Surrogate-model predictions for known or invented materials (not simulated directly):

[ML-r2SCAN meta-GGA] tetragonal HfPd6Ag in P4/mmm, No. 123: shear modulus = 55 GPa
[ML-r²SCAN with HSE06 band edges] fergusonite DyNbO4, niobium interstitial (Nb_i) (remark: further charges may be stable; 4f levels left out): transition level above valence band (0/-1) = 4.31 eV
[ML-r2SCAN meta-GGA] BaMnCrO4 in P21, (021) surface: surface energy = 0.94 J/m²
[ML-r2SCAN meta-GGA] tetragonal CuNbO4 in I41md, No. 109: bulk modulus = 198 GPa
[ML-r2SCAN meta-GGA] tetragonal Sc5AlSn2 in I4/mcm, No. 140, (111)-oriented surface: surface energy = 1.30 J/m²
[ML-GW (G₀W₀@HSE06)] rhombohedral MoSi2P4 in R3m, No. 160: estimated band gap = 1.14 eV
[ML-r²SCAN+rVV10 with HSE06 band edges] Pm-3m NbRh3(111) on I-42d CuGaTe2(103) (remark: this method failed a lab check): electron barrier = 0.80 eV
[ML-HSE06 hybrid DFT] triclinic Se11H19N4S4P in P-1, No. 2: estimated band gap = 2.45 eV